Neural-network predictions for possibly hypothetical materials (not simulated directly):

[ML-r²SCAN] Na₇TaO₆ (No. 146), neutral O-site vacancy (V_{O}), O-rich chemical potentials: ΔEf = 5.74 eV